Throughout this document, values are a machine-learned model's estimates of what the named functional would produce, not calculations or measurements. Some random noise has been added.

The ML-DFT (r2SCAN) prediction for the relaxed work of separation (impurity left on the energetically preferred surface) of a film of Ce(111) on delafossite-structured PtCoO2(11-20) with C at 5.8 atoms per nm² at the interface (remark: not checked against measurements) is about 4.2 J/m².
If ML-DFT (r2SCAN) is used for Bi on a host lattice site at the interface that Si(001) forms with amorphous Sc0.9Al0.1O1.5 (remark: an idealized interface; a learned potential made the glass), the resulting segregation energy (final minus initial energy as the dopant leaves the semiconductor interior for the best interface site) is -0.5 eV.
The ML-DFT (r2SCAN) functional places the work of separation for the Cd(0001)-on-HfO2(001) (baddeleyite type) interface carrying H impurities at 1.0e15 cm⁻² (remark: not checked against measurements) at 0.2 J/m².
For a defect pair of a phosphorus-for-oxygen substitution and a vanadium interstitial defect in rhombohedral perovskite LaAlO3, the pairing energy (neutral pair from neutral constituents, > 0 is attractive) expected from ML-hybrid DFT (HSE06) is 4.3 eV.
The short answer is that the ML-DFT (r2SCAN) relaxed separation energy per unit area for a layer of Sn(100) on a substrate of tugarinovite-structured MoO2(010) with Cl at 1.08 monolayer coverage sandwiched between them (remark: not checked against measurements) is 0.2 J/m².
The ML-hybrid DFT (HSE06) value of the binding energy (positive if they attract) (between neutral defects) for a palladium interstitial defect complexed with a nickel interstitial defect in gallium(III) phosphide is 0.7 eV.
If you need the binding energy (positive if they attract) (between neutral defects) for a pair made of a F-on-Te substitution and a N interstitial in ZnTe (F4̄3m, cubic), ML-hybrid DFT (HSE06) gives about 2.32 eV.
Entry for an interstitial vanadium atom complexed with an interstitial manganese atom in CuAu-I ordered InGaAs2 (#115, alloy with ordered site occupancy): ML-hybrid DFT (HSE06) Eb (energy released on pairing) for neutral defects = about 2.50 eV.
For a system consisting of substitutional In on the Si site at the interface between amorphous HfTiO4 and Si(001) (remark: an idealized interface; a learned potential made the glass), the ML-DFT (r2SCAN) dopant segregation energy is -0.1 eV.
The binding energy of the complex (neutral defects, energy cost of separating the pair) obtained with ML-hybrid DFT (HSE06) for interstitial Ag next to interstitial Nb in 2H-WS2 (P63/mmc) is 0.4 eV.
For the B-Zn pair (B<sub>i</sub>–Zn<sub>Ge</sub>) in zinc-blende Si<sub>0.5</sub>Ge<sub>0.5</sub> (F-43m, an ordered alloy), the binding energy of the complex for neutral defects (> 0 is attractive) at the ML-hybrid DFT (HSE06) level of theory is 2.54 eV.
Note on Ca on Ge's site next to interstitial B in zinc-blende SiGe (F-43m, an ordered alloy): binding energy of the complex (energy cost of separating the pair) for neutral pair from neutral constituents with ML-hybrid DFT (HSE06) is 3.8 eV.
Turning to a nearest-neighbor H_i–Ag_i pair in hexagonal La2O3 (#164), the ML-hybrid DFT (HSE06) pairing energy (neutral defects, energy released on pairing) amounts to 1.03 eV.
For interstitial B held at a cluster of one Zn substituted next to a vacancy in Si-I, we find the ML-hybrid DFT (HSE06) neutral-interstitial binding energy to be about 5.6 eV.
Applied to Sn at a site normally held by Si where HfRu (relaxed from COD 1538250) meets Si(110) (remark: an idealized interface), ML-DFT (r2SCAN) gives the segregation energy as -1.0 eV.
Here the binding energy (positive if bound) for neutral defects for Cl on O's site next to interstitial vanadium in anatase TiO2 (I41/amd) is given by ML-hybrid DFT (HSE06) as -0.4 eV.
